Machine-learning estimates, not calculations

tetragonal zirconia, migration of the Mg interstitial, 2+ charge state; ML-predicted r2SCAN; migration barrier 2.03 eV
3C-silicon carbide, migration of the S interstitial, 2- charge state; ML-predicted r2SCAN; migration barrier 1.89 eV
zinc-blende cadmium telluride, migration of the Mo interstitial, neutral charge state; ML-estimated HSE06; migration barrier 0.8 eV